Surrogate-model predictions for materials that may not exist:

Q: What does ML-hybrid DFT (HSE06) give for LiTe4PdSe4 (space group Pmna)?
A: The estimated band gap is 0.00 eV.

Task: estimate the ML-HSE06 with spin-orbit coupling result for Bi1 Cs5 O3 W1 (space group Cmc2₁).
Answer: estimated band gap 0.68 eV

Task: estimate the ML-G0W0 with spin-orbit coupling result for Ge8 O30 Ta2 Zn9 (space group R3̄).
Answer: estimated band gap 4.95 eV

Q: What does ML-hybrid DFT (HSE06) give for Al5 In1 Sb6 (space group P31m)?
A: The estimated band gap is 1.55 eV.

Q: What does ML-hybrid DFT (HSE06) give for Sb5In2O12 (space group C2/m)?
A: The estimated band gap is 0.00 eV.

Task: estimate the ML-hybrid DFT (HSE06) result for O32 Pt1 Ti12 Zr3 (space group C2).
Answer: estimated band gap 3.41 eV

Task: estimate the ML-hybrid DFT (HSE06) result for Cl6 K2 Na1 Yb1 (space group Fm3̄m).
Answer: estimated band gap 3.67 eV

Q: What does ML-hybrid DFT (HSE06) give for Zn4In3Ga3As2S8 (space group P1)?
A: The estimated band gap is 1.92 eV.

Q: What does ML-hybrid DFT (HSE06) give for Ag1 In1 Mg2 Se4 (space group Cm)?
A: The estimated band gap is 1.02 eV.

Task: estimate the ML-hybrid DFT (HSE06) result for Cs1 Na2 Pa1 S4 (space group P2/m).
Answer: estimated band gap 2.66 eV

Task: estimate the ML-hybrid DFT (HSE06) result for AsTeO4Br (space group P31m).
Answer: estimated band gap 3.68 eV

Q: What does ML-hybrid DFT (HSE06) give for CuInAlTe4 (space group P21/m)?
A: The estimated band gap is 0.00 eV.

Q: What does ML-hybrid DFT (HSE06) give for Ag4 Ca3 Dy4 S4 Sr1 Te8 (space group Cmcm) (remark: 4f levels left out)?
A: The estimated band gap is 1.50 eV.

Task: estimate the ML-DD-RSH-CAM with spin-orbit coupling result for Ag2 Al3 Ga1 Ra1 Se8 (space group P1̄).
Answer: estimated band gap 3.22 eV

Task: estimate the ML-hybrid DFT (HSE06) result for Al1 As1 Cr2 Ga2 S7 (space group C2/c).
Answer: estimated band gap 1.07 eV

Task: estimate the ML-hybrid DFT (HSE06) result for SrBePF (space group P4/nmm).
Answer: estimated band gap 1.99 eV

Q: What does ML-HSE06+D3 give for wurtzite BSb?
A: The estimated band gap is 1.24 eV.

Q: What does ML-hybrid DFT (HSE06) give for In2GeSiS6 (space group Cc)?
A: The estimated band gap is 2.33 eV.

Task: estimate the ML-hybrid DFT (HSE06) result for F36 Hg8 Pd4 Sr3 (space group P2/m).
Answer: estimated band gap 3.04 eV

Task: estimate the ML-hybrid DFT (HSE06) result for ordered Ba₀.₈₅Sr₀.₁₅O (space group I4/m).
Answer: estimated band gap 3.44 eV

Q: What does ML-hybrid DFT (HSE06) give for Rb4Se3Cl10 (space group I4/mmm)?
A: The estimated band gap is 2.44 eV.

Q: What does ML-HSE06+D3 give for ICl3 (space group Pnma)?
A: The estimated band gap is 2.87 eV.

Task: estimate the ML-hybrid DFT (HSE06) result for Li6SeS2 (space group I4/mmm).
Answer: estimated band gap 3.88 eV

Task: estimate the ML-hybrid DFT (HSE06) result for As3 Li1 O12 Zr2 (space group R3̄c).
Answer: estimated band gap 6.14 eV